At the ML-r²SCAN level, orthorhombic Ca$_2$As$_2$O$_5$ in Pnma, orthorhombic shows a static dielectric constant of 8.8.

At the ML-r²SCAN level, FePTe in P21/c shows a static dielectric constant of 33.1.

At the ML-r2SCAN+U and HSE06 level, ZnV2O6 in P-1 shows a static dielectric constant of 17.0.

At the ML-r²SCAN level, hexagonal Ba$_3$SbBO$_3$ in P6$_3$/mmc, hexagonal shows a static dielectric constant of 13.6.